compound; functional; remark; hole barrier from the first layer into the second layer [eV]
β-Al₀.₅In₀.₂₅Ga₁.₂₅O₃–β-AlIn₀.₂₅Ga₀.₇₅O₃ heterointerface, (2̄01) orientation, at the in-plane lattice constant of β-Al₀.₂₅Ga₁.₇₅O₃; an ML model of a dielectric-dependent hybrid+SOC; this method failed a lab check; 0.2
PbTiO3/PbTi0.25Ge0.75O3 on AgNbO3(001); an ML model of a dielectric-dependent hybrid+SOC; this method failed a lab check; 0.2
β-(In₀.₁₂₅Ga₀.₈₇₅)₂O₃–β-(Al₀.₇₅In₀.₂₅)₂O₃ heterointerface, (010) orientation, at the in-plane lattice constant of β-In₀.₂₅Ga₁.₇₅O₃; an ML model of a dielectric-dependent hybrid+SOC; this method failed a lab check; 0.2
SrSnO₃–Ba₀.₅Pb₀.₅TiO₃ heterointerface, (001) orientation, at the in-plane lattice constant of LaScO₃; an ML model of a dielectric-dependent hybrid+SOC; this method failed a lab check; -1.4
LaGa0.75Lu0.25O3/Sr0.5Ca0.5ZrO3 on PrScO3(001); an ML model of a dielectric-dependent hybrid+SOC; this method failed a lab check; 0.7
β-Al1.25In0.25Ga0.5O3/β-Al1.25Ga0.75O3 on β-Al0.5Ga1.5O3(010); an ML model of a dielectric-dependent hybrid+SOC; this method failed a lab check; -0.1
SrGeO₃–CaSnO₃ heterointerface, (001) orientation, at the in-plane lattice constant of KTaO₃; an ML model of a dielectric-dependent hybrid+SOC; this method failed a lab check; 0.9
β-Al₀.₅In₀.₂₅Ga₁.₂₅O₃–β-(Al₀.₇₅In₀.₂₅)₂O₃ heterointerface, (001) orientation, at the in-plane lattice constant of β-Ga₂O₃; an ML model of a dielectric-dependent hybrid+SOC; this method failed a lab check; 0.3
β-Sc₂O₃–β-Al₁.₂₅In₀.₅Ga₀.₂₅O₃ heterointerface, (010) orientation, at the in-plane lattice constant of β-Ga₂O₃; an ML model of a dielectric-dependent hybrid+SOC; this method failed a lab check; 0.3
BaZr0.5Sn0.5O3/SrSnO3 on LaInO3(001); an ML model of a dielectric-dependent hybrid+SOC; this method failed a lab check; 0.1
La₀.₅Bi₀.₅Sc₀.₇₅In₀.₂₅O₃–Ca₀.₅Pb₀.₅SnO₃ heterointerface, (001) orientation, at the in-plane lattice constant of KTa₀.₅Nb₀.₅O₃; an ML model of a dielectric-dependent hybrid+SOC; this method failed a lab check; 0.2
β-(Al₀.₇₅In₀.₂₅)₂O₃–β-(In₀.₁₂₅Ga₀.₈₇₅)₂O₃ heterointerface, (2̄01) orientation, at the in-plane lattice constant of β-Al₀.₇₅Ga₁.₂₅O₃; an ML model of a dielectric-dependent hybrid+SOC; this method failed a lab check; -0.2
La₀.₅Bi₀.₅Al₀.₇₅In₀.₂₅O₃–KTa₀.₂₅Nb₀.₇₅O₃ heterointerface, (001) orientation, at the in-plane lattice constant of KTa₀.₅Nb₀.₅O₃; an ML model of a dielectric-dependent hybrid+SOC; this method failed a lab check; 0.3
β-In0.25Ga1.75O3/β-Al1.5In0.5O3 on β-Al1.25Ga0.75O3(001); an ML model of a dielectric-dependent hybrid+SOC; this method failed a lab check; 0.2
β-Al₁.₂₅In₀.₂₅Ga₀.₅O₃–β-(Al₀.₇₅Ga₀.₂₅)₂O₃ heterointerface, (001) orientation, at the in-plane lattice constant of β-Al₀.₂₅Ga₁.₇₅O₃; an ML model of a dielectric-dependent hybrid+SOC; this method failed a lab check; 0.1
LaAl₀.₂₅In₀.₇₅O₃–KNbO₃ heterointerface, (001) orientation, at the in-plane lattice constant of Sr₀.₅Pb₀.₅HfO₃; an ML model of a dielectric-dependent hybrid+SOC; this method failed a lab check; -0.2
β-(In₀.₁₂₅Ga₀.₈₇₅)₂O₃–β-AlIn₀.₅Ga₀.₅O₃ heterointerface, (010) orientation, at the in-plane lattice constant of β-Al₀.₂₅Ga₁.₇₅O₃; an ML model of a dielectric-dependent hybrid+SOC; this method failed a lab check; 0.0
SrHf₀.₅Ti₀.₅O₃–Ba₀.₅Pb₀.₅SnO₃ heterointerface, (001) orientation, at the in-plane lattice constant of BaTiO₃; an ML model of a dielectric-dependent hybrid+SOC; this method failed a lab check; -0.2
KTaO₃–Sr₀.₅Pb₀.₅Zr₀.₅Ti₀.₅O₃ heterointerface, (001) orientation, at the in-plane lattice constant of SrTiO₃; an ML model of a dielectric-dependent hybrid+SOC; this method failed a lab check; -1.3
LaAl0.25Lu0.75O3/BiScO3 on SrTiO3(001); an ML model of a dielectric-dependent hybrid+SOC; this method failed a lab check; -0.4
LaGa₀.₅Lu₀.₅O₃–Ba₀.₅Ca₀.₅SnO₃ heterointerface, (001) orientation, at the in-plane lattice constant of Ba₀.₅Pb₀.₅Zr₀.₂₅Sn₀.₇₅O₃; an ML model of a dielectric-dependent hybrid+SOC; this method failed a lab check; 0.9
LaAl₀.₅Lu₀.₅O₃–SrSn₀.₅Ti₀.₅O₃ heterointerface, (001) orientation, at the in-plane lattice constant of SrTiO₃; an ML model of a dielectric-dependent hybrid+SOC; this method failed a lab check; 0.6
La₀.₅Bi₀.₅YO₃–LaInO₃ heterointerface, (001) orientation, at the in-plane lattice constant of Ba₀.₅Pb₀.₅ZrO₃; an ML model of a dielectric-dependent hybrid+SOC; this method failed a lab check; 0.7
NaTaO₃–CaHfO₃ heterointerface, (001) orientation, at the in-plane lattice constant of BaTiO₃; an ML model of a dielectric-dependent hybrid+SOC; this method failed a lab check; 0.3
La0.5Bi0.5Ga0.5Y0.5O3/PbHfO3 on PbHfO3(001); an ML model of a dielectric-dependent hybrid+SOC; this method failed a lab check; -0.3
BaSnO3/CaSnO3 on PrScO3(001); an ML model of a dielectric-dependent hybrid+SOC; this method failed a lab check; 0.1
BiGaO₃–BaTi₀.₇₅Ge₀.₂₅O₃ heterointerface, (001) orientation, at the in-plane lattice constant of KTaO₃; an ML model of a dielectric-dependent hybrid+SOC; this method failed a lab check; 0.8
β-AlIn₀.₂₅Ga₀.₇₅O₃–β-Al₀.₂₅In₀.₅Ga₁.₂₅O₃ heterointerface, (001) orientation, at the in-plane lattice constant of β-Al₀.₇₅In₀.₂₅GaO₃; an ML model of a dielectric-dependent hybrid+SOC; this method failed a lab check; -0.3
PbGeO₃–PbTiO₃ heterointerface, (001) orientation, at the in-plane lattice constant of Ba₀.₅Pb₀.₅TiO₃; an ML model of a dielectric-dependent hybrid+SOC; this method failed a lab check; -0.4
β-AlGaO₃–β-Al₀.₂₅In₀.₂₅Ga₁.₅O₃ heterointerface, (001) orientation, at the in-plane lattice constant of β-Al₀.₂₅Ga₁.₇₅O₃; an ML model of a dielectric-dependent hybrid+SOC; this method failed a lab check; -0.1
KNbO₃–Sr₀.₅Ca₀.₅SnO₃ heterointerface, (001) orientation, at the in-plane lattice constant of NaNbO₃; an ML model of a dielectric-dependent hybrid+SOC; this method failed a lab check; 0.6
AgNbO₃–KNbO₃ heterointerface, (001) orientation, at the in-plane lattice constant of BaTiO₃; an ML model of a dielectric-dependent hybrid+SOC; this method failed a lab check; 0.6